Surrogate-model predictions

{"formula": "wurtzite ZnO", "case": "interstitially diffusing N [-3]", "xc": "ML-estimated r2SCAN", "migration barrier [eV]": 1.78}